Approximate values from a learned model

YPt3(111)/BiOF(001) by ML-r2SCAN+rVV10 with HSE06 band edges (remark: this method failed a lab check) => electron injection barrier 0.73 eV
ZnGa3Cu2Te6 (I-4m2) by ML-HSE06 => estimated bandgap 0.00 eV
sodium beryllate (Na2BeO2) (Fmmm) by ML-r2SCAN => CBM effective mass 0.48 m_0
VRh/Si(110) Schottky junction by ML-r2SCAN with HSE06 band edges (remark: this method failed a lab check) => electron injection barrier 0.58 eV
LaIrZnAl (R3m) by ML-r2SCAN => bulk modulus K 92 GPa
Fm-3m Li2S(110) on R-3m Cs2O(0001) by ML-r2SCAN+rVV10 with HSE06 band edges => VBO (Li2S − Cs2O) -3.38 eV
glassy YSiScON (22.8 at.% Y, 13.9 at.% Si, 1.9 at.% Sc, 54 at.% O and 7.4 at.% N) by ML-r2SCAN (remark: a learned potential made the glass) => ΔEf -3.25 eV/atom
Ge4Ta2O9 (P21/c), W on Ta's site by ML-HSE06 (remark: further charges may be stable) => E(0/1-) - E_VBM 2.42 eV
1L-GeS in contact with AuIn2(111) by ML-r2SCAN+rVV10 => unrelaxed W_sep 0.59 J/m²
Pd5B2/InGaAs2(001) Schottky junction by ML-r2SCAN with HSE06 band edges (remark: this method failed a lab check) => electron injection barrier 0.04 eV
(0001)-oriented RhPdSn surface (P63/mmc) by ML-r2SCAN => sulfur adsorption energy calculated with the r²SCAN functional -0.88 eV
K2ZnGeH(SH)S3 (P-1) by ML-HSE06 => estimated bandgap 3.99 eV
Ba2PtThO6 (Fm-3m) by ML-r2SCAN => CBM effective mass 0.71 m_0
CsCuUS3 (Cmcm) by ML-r2SCAN+rVV10 => hole effective mass 6.1 m_0
Hf5Si3(10-10)/V3Ge(100) junction by ML-r2SCAN+rVV10 (remark: this method failed a lab check) => work of separation per unit area 4.35 J/m²
interface of In0.6875Al0.3125P with Al0.375Ga0.625As on GaAs(110) by ML-HSE06 with spin–orbit coupling (remark: this method failed a lab check) => CBO (Al0.375Ga0.625As − In0.6875Al0.3125P) 0.12 eV